ML estimates for real and hypothetical materials.

| compound | space group | system | method | result |
|---|---|---|---|---|
| LaMg5Sn4Pd5Pb8 | I4/mmm | - | ML-r2SCAN meta-GGA | lightness (L*) 83.7 |
| orthorhombic BaPd3F9 | C2221, orthorhombic | - | ML-r2SCAN+U shifted to the HSE06 gap | optical birefringence at 589 nm 0.77 |
| tetragonal KAg2VO4 | I-42m, tetragonal | - | ML-r2SCAN shifted to the HSE06 gap | index of refraction along c at a wavelength of 589 nm 2.09 |
| monoclinic C4H12I4PtS2 | P21/c, monoclinic | - | ML-r2SCAN+rVV10 | cohesion energy calculated with SO coupling 3.48 eV atom⁻¹ |
| orthorhombic calcium sulfate (CaSO4) | Cmcm, orthorhombic | - | ML-r2SCAN meta-GGA | stiffness coefficient c44 31.0 GPa |
| monoclinic Ca2AlAsO6(001) surface | P21/c, monoclinic | from the bulk band edges | ML-r2SCAN meta-GGA | electron affinity (EA) 1.71 eV |
| trigonal BaCo2(PO4)2 | P312, trigonal | - | ML-r2SCAN meta-GGA | volume 14.7 Å3/atom |
| trigonal TaTiZnFe3C2 | P-3m1, trigonal | - | ML-r2SCAN meta-GGA | ρ 8.61 g cm⁻³ |